Estimated by a model fitted to DFT

{"compound": "CaMg2N2(10-11) (P-3m1) on a MgTe2(100) (Pa-3) substrate", "method": "ML-r2SCAN+rVV10", "interface separation energy [J m-2]": 0.58}
{"compound": "TmAu(100) (Pm-3m) on a CrB(111) (Cmcm) substrate", "method": "ML-r2SCAN+rVV10", "interface separation energy [J m-2]": 3.35}
{"compound": "Pd20Te7(01-12) (R-3) on a LaSF(101) (P4/nmm) substrate", "method": "ML-r2SCAN+rVV10", "remark": "this method failed a lab check: work of separation", "interface separation energy [J m-2]": 1.07}
{"compound": "CaF2(111) (Fm-3m) on a Li3Sb(100) (Fm-3m) substrate", "method": "ML-r2SCAN+rVV10", "interface separation energy [J m-2]": 0.65}
{"compound": "ZrS(001) (P4/nmm) on a Ni2Si(101) (Pnma) substrate", "method": "ML-r2SCAN+rVV10", "interface separation energy [J m-2]": 1.42}
{"compound": "MnAl(001) (P4/mmm) on a Pt(111) (Fm-3m) substrate", "method": "ML-r2SCAN+rVV10", "interface separation energy [J m-2]": 5.14}
{"compound": "BaGeF6(10-10) (R-3m) on a CaO(100) (Fm-3m) substrate", "method": "ML-r2SCAN+rVV10", "interface separation energy [J m-2]": 0.3}
{"compound": "Pm-3m Cu3Au(100) on Pm-3n W(100)", "method": "ML-r2SCAN+rVV10", "interface separation energy [J m-2]": 4.79}
{"compound": "LuMg(100) (Pm-3m) on a CoSi2(111) (Fm-3m) substrate", "method": "ML-r2SCAN+rVV10", "interface separation energy [J m-2]": 3.7}
{"compound": "I4/mcm W5Si3(110) on Pmmn Cu3Sn(100)", "method": "ML-r2SCAN+rVV10", "interface separation energy [J m-2]": 3.33}
{"compound": "YSi2(11-20) (P6/mmm) on a RbTmO2(10-14) (R-3m) substrate", "method": "ML-r2SCAN+rVV10", "remark": "this method failed a lab check: work of separation", "interface separation energy [J m-2]": 1.04}
{"compound": "PbTe(110) (Fm-3m) on an YF3(111) (Pnma) substrate", "method": "ML-r2SCAN+rVV10", "interface separation energy [J m-2]": 0.54}
{"compound": "LaAlO3(10-14) (R-3c) on a ZrO2(110) (Pca21) substrate", "method": "ML-r2SCAN+rVV10", "interface separation energy [J m-2]": 2.49}
{"compound": "Co2AlSi2(11-20) (P-3m1) on a NbAu2(10-10) (P6/mmm) substrate", "method": "ML-r2SCAN+rVV10", "interface separation energy [J m-2]": 4.1}
{"compound": "ZnO(0001)B (P63mc) on a ScPtSb(110) (F-43m) substrate", "method": "ML-r2SCAN+rVV10", "interface separation energy [J m-2]": 1.83}
{"compound": "Pt2Si(112) (I4/mmm) on a Co2Al9(101) (P21/c) substrate", "method": "ML-r2SCAN+rVV10", "interface separation energy [J m-2]": 3.2}
{"compound": "TiAl(101) (P4/mmm) on a Cu3Al(001) (Pmmn) substrate", "method": "ML-r2SCAN+rVV10", "interface separation energy [J m-2]": 3.36}
{"compound": "TbHg(111) (Pm-3m) on a BiTi8O7(010) (Cmmm) substrate", "method": "ML-r2SCAN+rVV10", "interface separation energy [J m-2]": 2.05}
{"compound": "Li2CN2(101) (I4/mmm) on an Ag2O3(010) (Fdd2) substrate", "method": "ML-r2SCAN+rVV10", "interface separation energy [J m-2]": 1.66}
{"compound": "PtSb(10-10) (P63/mmc) on a ScAs(100) (Fm-3m) substrate", "method": "ML-r2SCAN+rVV10", "interface separation energy [J m-2]": 0.68}
{"compound": "Nb2AlC(0001) (P63/mmc) on a K2HgO2(001) (I4/mmm) substrate", "method": "ML-r2SCAN+rVV10", "remark": "this method failed a lab check: work of separation", "interface separation energy [J m-2]": 0.63}
{"compound": "Ta5Si3(110) (I4/mcm) on a SrF2(110) (Fm-3m) substrate", "method": "ML-r2SCAN+rVV10", "remark": "this method failed a lab check: work of separation", "interface separation energy [J m-2]": 1.02}
{"compound": "HfSi2(021) (Cmcm) on a NiAl(110) (Pm-3m) substrate", "method": "ML-r2SCAN+rVV10", "interface separation energy [J m-2]": 2.81}
{"compound": "FeAs2(101) (Pnnm) on a Sr3Sn2O7(100) (Cmcm) substrate", "method": "ML-r2SCAN+rVV10", "interface separation energy [J m-2]": 0.9}